1L-ZrSe2 contacted by Ir(100) by ML-r2SCAN+rVV10 -> work of separation without relaxation 1.80 J/m²
cubic GeTe(100) grown on InP(111)A, lattice match 2 by ML-r2SCAN+rVV10 with HSE06 band edges -> valence band offset ΔEv (positive if lower in InP) 1.00 eV